Neural-network predictions for possibly hypothetical materials:

LaTe2S (2L) by ML-r2SCAN+rVV10 (remark: this method failed a lab check) -> work of separation 0.381 J m⁻²
bilayer ZrTeS4 by ML-r2SCAN+rVV10 (remark: this method failed a lab check) -> work of separation 0.254 J m⁻²
TaO2Br (2L) by ML-r2SCAN+rVV10 (remark: this method failed a lab check) -> work of separation 0.263 J m⁻²
MoTiTeO6 (2L) by ML-r2SCAN+rVV10 (remark: this method failed a lab check) -> work of separation 0.503 J m⁻²
TaNiCl5 (2L) by ML-r2SCAN+rVV10 (remark: this method failed a lab check) -> work of separation 0.203 J m⁻²
bilayer TiSe2 by ML-r2SCAN+rVV10 (remark: this method failed a lab check) -> work of separation 0.329 J m⁻²
NbCaI6 (2L) by ML-r2SCAN+rVV10 (remark: this method failed a lab check) -> work of separation 0.214 J m⁻²
TiSiTe (2L) by ML-r2SCAN+rVV10 (remark: this method failed a lab check) -> work of separation 0.459 J m⁻²